# A fitted model's guesses for known or invented materials

formula	method	remark	electron barrier from the first layer into the second [eV]
CdTe/Hg0.125Cd0.875Te heterostructure, pseudomorphic on CdTe(001)	ML-HSE06 + spin-orbit coupling	this method failed a lab check	-0.17
InAs0.5625P0.4375/In0.1875Al0.3125Ga0.5As on InP(001)	ML-HSE06 + spin-orbit coupling	this method failed a lab check	0.40
In0.1875Ga0.8125As0.6875Sb0.3125/Al0.5625Ga0.4375As0.0625Sb0.9375 on InP(001)	ML-HSE06 + spin-orbit coupling	this method failed a lab check	0.65
GaN/In0.375Al0.1875Ga0.4375N heterostructure, pseudomorphic on GaN(0001)	ML-HSE06 + spin-orbit coupling	this method failed a lab check	-0.75
Hg0.375Zn0.0625Cd0.5625Se/In0.75Al0.1875Ga0.0625As on AlP(110)	ML-HSE06 + spin-orbit coupling	this method failed a lab check	0.59
In0.1875Al0.8125As0.125P0.875/Al0.8125Ga0.1875As heterostructure, pseudomorphic on GaAs(001)	ML-HSE06 + spin-orbit coupling	this method failed a lab check	0.32
Si0.71875Ge0.28125/In0.125Al0.875As0.75P0.25 heterostructure, pseudomorphic on Si0.375Ge0.625(001)	ML-HSE06 + spin-orbit coupling	this method failed a lab check	0.31
In0.75Al0.25As0.5625P0.4375/Hg0.1875Cd0.125Mg0.6875Se heterostructure, pseudomorphic on InP(001)	ML-HSE06 + spin-orbit coupling	this method failed a lab check	-0.02